orthorhombic HfGeTe<sub>4</sub>(010) on a cubic ZrO<sub>2</sub>(111) substrate was studied in ML-r2SCAN+rVV10 (remark: this method failed a lab check), where its work of interfacial separation equals 0.29 J m-2.
pyrite-type PdSb<sub>2</sub>(100) on a trigonal HfTe<sub>2</sub>(0001) substrate was studied in ML-r2SCAN+rVV10 (remark: this method failed a lab check), where its work of interfacial separation equals 0.33 J m-2.
B2 TiRe(100) on a fcc Pd(100) substrate was studied in ML-r2SCAN+rVV10 (remark: this method failed a lab check), where its work of interfacial separation equals 5.28 J m-2.
Within ML-r2SCAN+rVV10, tetragonal YSi<sub>2</sub>(001) on a fcc Al(111) substrate (remark: this method failed a lab check) is found to have a work of interfacial separation of 1.76 J m-2.